A fitted model's guesses for possibly hypothetical materials (not first-principles results)

[ML-DFT-r2SCAN] Rb4KLiGa2F12 (R-3m): polaron effective mass m*_p (electron) = 1.97 m₀
[ML-DFT-r2SCAN] CaLa2HfO6 (R-3): average LO phonon energy = 59.6 meV